Within ML-DD-RSH-CAM, N_{Se} in LaSe2 (lanthanum diselenide) (P21/c) (remark: further charges may be stable) is found to have an E(0/1-) - E_VBM of 0.05 eV.